Estimates from a network trained on simulations for real and hypothetical materials (not first-principles results):

Crystal	Symmetry	Method	Remark	Result
FeB2VO6	Pm-3n	ML-r²SCAN+U	-	bulk over shear modulus 2.25
Ga(010) on a GeO₂(101) (rutile structure) substrate	-	ML-r²SCAN+rVV10	this method failed a lab check	work of adhesion (at most twice the metal's surface energy) 1.55 J/m²